{"compound": "orthorhombic CaLaAgSe3", "space_group": "Pnma", "method": "ML-DFT (r2SCAN)", "bulk elastic modulus [GPa]": 49.4}
{"compound": "Y3Lu2Sc6BiO18", "space_group": "C222", "method": "ML-DFT (r2SCAN)", "remark": "without LO-TO splitting", "top zone-centre optical mode [cm^-1]": 673}